amorphous Si63Nb23Ga14 oxide was studied in ML-r2SCAN+rVV10 (remark: a learned potential made the glass), where its density ρ equals 2.9 g cm⁻³.

Within ML-r2SCAN+rVV10, melt-quenched amorphous LaYSrON (24.9 at.% La, 16.6 at.% Y, 4.6 at.% Sr, 27.4 at.% O and 26.4 at.% N) (remark: a learned potential made the glass) is found to have a density ρ of 5.5 g cm⁻³.

melt-quenched amorphous indium tin silicon oxide (Sn/(In+Sn+Si) = 0.27, Si/(In+Sn+Si) = 0.2) was studied in ML-r2SCAN+rVV10 (remark: a learned potential made the glass), where its density ρ equals 5.9 g cm⁻³.

amorphous Se34Zr24Ga23Zn19 oxide was studied in ML-r2SCAN+rVV10 (remark: a learned potential made the glass), where its density ρ equals 4.9 g cm⁻³.

melt-quenched amorphous Ga–Ge–Sb–S (7 at.% Ga, 13 at.% Ge, 40 at.% Sb and 40 at.% S) was studied in ML-r2SCAN+rVV10 (remark: a learned potential made the glass), where its density ρ equals 4.6 g cm⁻³.

melt-quenched amorphous phosphorus silicon barium oxide (Si/(P+Si+Ba) = 0.34, Ba/(P+Si+Ba) = 0.06) was studied in ML-r2SCAN+rVV10 (remark: a learned potential made the glass), where its density ρ equals 2.6 g cm⁻³.

amorphous Zn32In28Cr22B18 oxide was studied in ML-r2SCAN+rVV10 (remark: a learned potential made the glass), where its density ρ equals 5.3 g cm⁻³.

Within ML-r2SCAN+rVV10, amorphous Ge27Sb23In4Se46 (remark: a learned potential made the glass) is found to have a density ρ of 5.2 g cm⁻³.

Within ML-r2SCAN+rVV10, melt-quenched amorphous AlLaON (36.5 at.% Al, 5.5 at.% La, 48.2 at.% O and 9.9 at.% N) (remark: a learned potential made the glass) is found to have a density ρ of 3.7 g cm⁻³.

Within ML-r2SCAN+rVV10, melt-quenched amorphous GeON (38.6 at.% Ge, 30.1 at.% O and 31.3 at.% N) (remark: a learned potential made the glass) is found to have a density ρ of 4.5 g cm⁻³.

Within ML-r2SCAN meta-GGA, a-Fe–Co–P (92 at.% Fe, 3 at.% Co and 5 at.% P) (remark: a learned potential made the glass) is found to have a density ρ of 7.5 g cm⁻³.

Within ML-r2SCAN+rVV10, melt-quenched amorphous (Ga0.56In0.44)2O3 (remark: a learned potential made the glass) is found to have a density ρ of 6.0 g cm⁻³.

melt-quenched amorphous germanium gallium indium oxide (Ga/(Ge+Ga+In) = 0.31, In/(Ge+Ga+In) = 0.25) was studied in ML-r2SCAN+rVV10 (remark: a learned potential made the glass), where its density ρ equals 5.2 g cm⁻³.

amorphous Zn72Zr28 oxide was studied in ML-r2SCAN+rVV10 (remark: a learned potential made the glass), where its density ρ equals 5.5 g cm⁻³.

melt-quenched amorphous silicon aluminum bismuth oxide (Al/(Si+Al+Bi) = 0.37, Bi/(Si+Al+Bi) = 0.21) was studied in ML-r2SCAN+rVV10 (remark: a learned potential made the glass), where its density ρ equals 4.1 g cm⁻³.

Within ML-r2SCAN+rVV10, melt-quenched amorphous tin aluminum germanium oxide (Al/(Sn+Al+Ge) = 0.36, Ge/(Sn+Al+Ge) = 0.06) (remark: a learned potential made the glass) is found to have a density ρ of 5.5 g cm⁻³.